compound & symmetry & case & theory & result \\
\hline
Ge1 N4 Si1 Zn2 & No. 31 & (010) surface & ML-RPBE & E$_{ads}$(H) from RPBE 0.23 eV \\
manganese iron boride (MnFeB$_{3}$) & No. 63 & (131) surface & ML-RPBE & E$_{ads}$(H) from RPBE -0.35 eV \\
Ti5Zn8Ag12 & I4/m & (116) surface & ML-RPBE & E$_{ads}$(N) from RPBE -1.50 eV \\
As1 Bi1 Se2 Zr1 & No. 160 & (11$\bar{2}$0) surface & ML-RPBE & E$_{ads}$(H) from RPBE 0.21 eV \\